{"compound": "(001)-oriented La10O19 surface", "space_group": "P4_2/n, No. 86", "system": "from the bulk band edges", "method": "ML-HSE06 hybrid DFT", "valence band maximum below the vacuum level [eV]": 6.0}
{"compound": "amorphous Te62Zn20Ga18 oxide", "method": "ML-r2SCAN meta-GGA", "remark": "a learned potential made the glass", "dielectric constant κ (static)": 16}
{"compound": "CrMgO7P2", "space_group": "P2_1/c, No. 14", "method": "ML-HSE06 hybrid DFT", "estimated energy band gap [eV]": 4.2}
{"compound": "H8Rb3Re", "space_group": "Pnnm, No. 58", "method": "ML-r2SCAN meta-GGA", "bulk modulus K [GPa]": 19}